Crystal & Space group & System & Functional & Remark & Result \\
\hline
LaGeSe & C2/m & - & ML-HSE06 & - & estimated band gap 0.00 eV \\
C₁₀H₆SrN₄O₄ & I4₁/amd, #141 & - & ML-r²SCAN and r²SCAN+rVV10 & - & static ε_r 4.46 \\
PbBi2CdO6 & R3 & - & ML-HSE06 & - & estimated band gap 3.09 eV \\
Ca₃GeSSe₃ & P2₁, #4 & - & ML-r²SCAN+rVV10 & - & bulk modulus 48.2 GPa \\
LaMg₂N₄Nb & Pmn2₁, #31 & substitutional Li impurity at the Mg site & ML-DD-RSH-CAM & further charges may be stable & (-/0) level relative to the valence band maximum 0.76 eV \\
AlSSbSr₂ & P2₁/m, #11 & antisite S on the Sb sublattice & ML-DD-RSH-CAM & further charges may be stable & (-/0) level relative to the valence band maximum 1.11 eV \\
TbPd2Ge & Pnma & - & ML-r2SCAN & - & formation enthalpy -0.95 eV per atom \\
FeInPd₆ & Ibam, #72 & - & ML-r2SCAN & - & plasma energy ħω_p 4.32 eV \\
N₄Si₃ & P31c, #159 & missing Si atom, defect formation energy minimized over growth conditions & ML-r²SCAN with HSE06 band edges & further charges may be stable & defect formation energy with E_F halfway between the VBM and CBM 6.93 eV \\
Os(0001) on ZrO2-ended BaZrO3(001) (cubic perovskite structure) & - & - & ML-r²SCAN+rVV10 with HSE06 band edges & - & n-type Schottky barrier 1.96 eV \\
amorphous Si48Al38Sc14 oxide & - & - & an ML model of a learned potential & - & density ρ 2.60 g/cm³ \\
Au₃K₂O₈Si₄(011) surface & P1̄, #2 & - & ML-r2SCAN & - & E_vac − E_F 4.32 eV \\
stack with a mixed oxide of scandium (75%) and carbon (25%) between amorphous SiO₂ and amorphous HfO₂ & - & - & ML-r2SCAN & a learned potential made the glass; this method failed a lab check; the HfO2 is largely crystalline & threshold-voltage change (ΔV_TH) -0.178 V \\
cubic BaO (100) on top of cubic InAs (110) & - & - & ML-r²SCAN+rVV10 & this method failed a lab check & ideal work of separation (W_sep) 0.50 J/m^2 \\
Ba₃Ga₂MnO₁₂Pa₂ & R3, #146 & - & ML-r2SCAN & - & conduction-band effective mass 21.8 m0 \\
a-Si₀.₉₄Al₀.₀₆O₁.₅₈₃N₀.₂₅₈ & - & - & an ML model of a learned potential & - & density ρ 2.37 g/cm³ \\